| Formula | Theory | Remark | Work per unit area to separate the interface into two free surfaces [J/m2] |
|---|---|---|---|
| AuZn(110) (Pm-3m)/InSb(110) (F-43m) interface | ML-r2SCAN+rVV10 | this method failed a lab check | 1.14 |
| ZrNi3(0001) (P63/mmc)/RbHgF3(100) (Pm-3m) interface | ML-r2SCAN+rVV10 | this method failed a lab check | 3.32 |
| Pnnm RuAs2(010) on F-43m ScNiSb(100) | ML-r2SCAN+rVV10 | this method failed a lab check | 2.00 |
| Sr4P2O(001) (I4/mmm)/Cs2HgO2(001) (I4/mmm) interface | ML-r2SCAN+rVV10 | this method failed a lab check | 0.50 |